Surrogate-model predictions

crystal	functional	remark	work of separation [J m-2]
cubic TiPtGe(110)/tetragonal MnF2(100)	surrogate r2SCAN+rVV10	-	1.3
tetragonal W2B(001)/α-Al(110)	surrogate r2SCAN+rVV10	-	3.9
cubic MgS(100)/orthorhombic MgTe2O5(001)	surrogate r2SCAN+rVV10	-	0.3
cubic La(110)/tetragonal Si3Ge(112) [diamond structure (110)]	surrogate r2SCAN+rVV10	this method failed a lab check: work of separation	3.1
tetragonal CrO2(100)/tetragonal Ta3B2(110)	surrogate r2SCAN+rVV10	-	3.8
cubic YZn(100)/B2 VTc(111)	surrogate r2SCAN+rVV10	-	4.1
hexagonal Nb3Se4(11-20)/orthorhombic BaH2(011)	surrogate r2SCAN+rVV10	this method failed a lab check: work of separation	0.8
orthorhombic Ag3Sn(021)/TaN(10-11) (P-6m2)	surrogate r2SCAN+rVV10	-	2.7